At the ML-r2SCAN+rVV10 level, PaN(100) [Fm-3m] on top of RbLaSe2(10-14) [R-3m] (remark: this method failed a lab check) shows a work per unit area to separate the interface into two free surfaces of 0.86 J m⁻².

At the ML-DFT-r2SCAN level, CoGa5CaSrSi2Ge3 (Pbam) shows a bulk elastic modulus of 73 GPa.

According to ML-r2SCAN+rVV10 with HSE06 band edges, Bi(0001) on top of Y2SiO5(001) has an n-type Schottky barrier of 3.65 eV.

According to ML-DFT-PBEsol, LuRh3 (P-3m1) has a shear modulus G of 80 GPa.

At the ML-r2SCAN+rVV10 level, MgLaCa (P4/nmm) shows a bulk elastic modulus of 25.9 GPa.

According to ML-DFT-r2SCAN, Nb3Ti/a-Al2O3, with 2 interfacial O atoms per nm² (remark: a learned potential made the glass; this method failed a lab check) has an EWF of 3.87 eV.

According to ML-DFT-r2SCAN, Gd4Y12Si4Sn3C2 (I-43d) has a shear modulus G of 46.7 GPa.

According to ML-r2SCAN+rVV10, the (10-11) facet of tin (Sn) (P6_3/mmc) has a WF of 4.37 eV.

According to ML-DFT-r2SCAN, WLa2BaO7 (P2_1) has a shear modulus G of 52 GPa.

According to ML-r2SCAN+D3, amorphous Ge13Si14Te50Se23 (at.%) (remark: a learned potential made the glass) has a formation energy of -0.07 eV/atom.

According to ML-DFT-r2SCAN, I solute in Ru at 650 K has a grain boundary segregation free energy of -1.43 eV.

At the ML model of a dielectric-dependent hybrid+SOC level, the LaSc0.75In0.25O3–BaSnO3 heterointerface grown on BaSnO3(001) (remark: this method failed a lab check) shows a conduction band lineup (BaSnO3 measured from LaSc0.75In0.25O3) of -3.72 eV.

At the ML model of the study of adsorption in HSE06 (starting from r2SCAN's structures) level, the (113) facet of Ta4Mn5Si5Tc6 (P-4m2) shows a HSE06 adsorption energy of CO of -2.32 eV.

According to ML-DFT-HSE06, Pd on Re's site in KTlRe2O8 (P21) (remark: further charges may be stable) has a (+/0) thermodynamic transition level above the valence band edge of 1.33 eV.

According to ML-r2SCAN+rVV10, Cs4SnTe4 (P-43m) has a shear modulus G of 4.35 GPa.

At the ML-DD-RSH-CAM level, Ir_Ti in TiSrSiO5 (C2/c) (remark: further charges may be stable) shows a (+/0) thermodynamic transition level above the valence band edge of 3.07 eV.